NdLiO2 in R-3m, (10-11) surface by ML-r2SCAN => E_surf 0.72 J m-2